According to ML-r2SCAN+rVV10 with HSE06 band edges, Ni(111) on ZnF2(100) (rutile structure) has an electron barrier of 1.87 eV.

At the ML-r2SCAN+rVV10 with HSE06 band edges level, Sn (100) on top of Bi2O3 (010) shows an electron barrier of 1.03 eV.